Estimates, from a fitted model

Columns: ML-estimated formation enthalpy [eV/atom]; ML-estimated thermal conductivity [W/(m K)]
Na$_{2}$FeF$_{6}$, -2.65 2.18
Li$_{2}$HfO$_{3}$, -3.09 3.88
La3O4Cl, -3.68 3.58
CaO$_{2}$, -2.26 5.5
Ba$_{2}$GeO$_{4}$, -2.83 2.17
Y$_{2.91}$Hf$_{0.09}$Fe$_{5}$O$_{12}$, -2.59 5.8
PdTl (Fd$\bar{3}$m, #227), -0.29 35.0
Lu$_{2}$AsInO$_{7}$, -2.77 2.66
ZnAg$_{3}$SbSO$_{7}$, -1.14 0.58
CrSiO₄, -2.57 7.7
ZrSb, -0.90 10.4
Ni9BMo4, -0.13 20.3
Cs$_{2}$HfCu$_{3}$Cl$_{12}$, -1.52 0.70
Fe(MoO$_{4}$)(OH), -1.70 2.95
Ta4Pb, 0.01 13.8
BaCaO₅Sc₂, -3.59 2.38
CoHO, -0.92 7.9
BiFe, 0.14 7.4
EuCoO$_{3}$, -2.42 5.9
Hf0.8W0.2H1.5, -0.43 17.6
EuPd$_{4}$, -0.49 29.5
Nb$_{4.79}$Ni$_{8.21}$, -0.24 28.6
RbCdSnI$_{7}$, -0.75 0.317
Ag$_{2}$Ge, 0.06 32.5
MgSb2, -0.27 3.30
ErTmO$_{3}$, -3.92 3.23
GdIO, -2.96 2.73
SeAl, -0.98 14.3
Yb$_{2}$Se$_{2}$O$_{7}$, -2.32 3.06
Li$_{3}$Se$_{4}$, -0.86 2.11
HfFe, -0.29 57
FePH$_{5}$NO$_{5}$, -1.34 1.51